Estimates, from a fitted model

# ML-estimated bandgap [electronvolts]; ML-estimated coefficient of thermal conductivity [W/(m K)]
Cu2ZnSn0.32Ge0.68S4 is 1.90 2.84
samarium iridium selenide Sm2Ir2Se7 is 0.79 2.05
GaCuSeF is 2.05 2.64
zinc iron sulfide Zn0.93Fe0.07S is 3.23 6.7
Bi2O2.55Te0.45 is 1.37 1.13
cesium tantalum bromide CsTa4Br11 is 0.98 1.18
titanium zinc palladium oxide Ti6Zn6PdO20 is 2.65 2.51
cesium iron silicide Cs4Fe4Si19 is 0.85 5.6
lithium bismuth nitride Li8BiN2 is 1.36 2.98
Sn0.91In0.09Te is 0.27 1.67
CaNi3O4 is 2.32 11.4
W1.9Te0.1CCl8 is 1.81 1.76
SnS0.94Se0.06 is 1.10 1.16
zinc molybdenum tungsten oxide ZnMo3WO13 is 2.94 1.97
Ba2Na0.186MnAg1.674Se2O2 (space group I4/mmm) is 1.30 1.12
YN0.3P0.7 is 1.01 4.60
Tl2Ga2SeTe3 is 1.03 0.51
Sr8.007Ge1.793Si0.25Bi7.949Se24 is 0.76 0.440
HoNb0.96Sb0.04O4 is 4.84 2.67
barium terbium cobalt oxide BaTb2CoO5 is 2.15 1.92
Rb3Ag9(AsS4)4 is 2.16 0.349
BaTi0.1Ge1.9O5 is 4.33 2.13
Ca2NiMoO6 is 1.96 2.67
erbium niobium oxide ErNbO4 is 4.95 2.92